Neural-network predictions for known or invented materials

We ran ML-r2SCAN with HSE06 band edges on the Ti2Ga/BeTe(110) interface (remark: this method failed a lab check) and found that its Schottky barrier Φ_n is 1.49 eV.